amorphous Hf₀.₃₈Si₀.₃₅La₀.₂₇OxNy (N/(N+O) = 0.2) by ML-r2SCAN meta-GGA (remark: a learned potential made the glass) => εs 16.4
junction between HgZnS (Hg fraction 0.625) and AlGaAs (Al fraction 0.125) (substrate: InP₀.₈₇₅Sb₀.₁₂₅(001)) by ML-HSE06 + spin-orbit coupling (remark: this method failed a lab check) => conduction-band edge of the second layer above that of the first layer 0.61 eV
Cs3HgO4 in P63mc by ML-PBE0 => optical dielectric constant 3.07
Ba₃Sb₃Se₆S₂F₁₉ in C2/c by ML-r2SCAN meta-GGA => ε∞ (r2SCAN) 3.25
Rb2ReI6 in Fm-3m by ML-r²SCAN+rVV10 => me* 0.96 m_0
SrZn₂P₂(0001) on top of CsS(011) by ML-r²SCAN+rVV10 (remark: this method failed a lab check) => work of separation (WoS) 0.38 J/m^2
yttrium scandium sulfide (YScS₃) in Cmcm, (011) surface by ML-r2SCAN meta-GGA => E_vac − E_VBM 6.41 eV
K₄Ge₃Se₈ in Ibam by ML-r²SCAN+rVV10 => mh* 2.23 m_0
intermetallic ZrYRh₄Zn₂ in P4/mmm by ML-r2SCAN meta-GGA => shear modulus of elasticity 64 GPa
Sr4La8Y4IBr3O20 in C2/c by ML-r²SCAN+rVV10 => shear modulus of elasticity 32.9 GPa
C₆H₄CuN₅ in P1̄, neutral H vacancy, H-rich by ML-r2SCAN meta-GGA => formation energy E_f 1.72 eV
cesium strontium fluoride (CsSrF₃) in R3c by ML-r2SCAN meta-GGA => me* 0.48 m_0
LiVO₃·H₂O in P1, vanadium vacancy (Vac_V) diffusion, ion charge: 2, path: the easiest by ML-r²SCAN on a learned potential's paths => Em 1.65 eV
CoAl(110) on WO3(001) (monoclinic tungsten trioxide structure) by ML-r²SCAN+rVV10 (remark: this method failed a lab check) => interfacial cleavage energy 1.05 J/m^2
junction between SrSnO₃ and Ba₀.₅Sr₀.₅TiO₃ (substrate: KNbO₃(001)) by an ML model of a dielectric-dependent hybrid + spin-orbit coupling (remark: this method failed a lab check) => conduction-band edge of the second layer above that of the first layer -0.25 eV
NiAs in P63/mmc, (10-10) surface by ML-r²SCAN+D4 => workfunction 4.98 eV